# Neural-network predictions

tetragonal NbRu2Zn intermetallic (space group P4/mmm), (112) surface plane by ML-r2SCAN meta-GGA → E_vac − EF 4.43 eV
SrV4O11 (space group P6322) by ML-r2SCAN meta-GGA (remark: without LO-TO splitting) → top zone-centre optical mode 1016 1/cm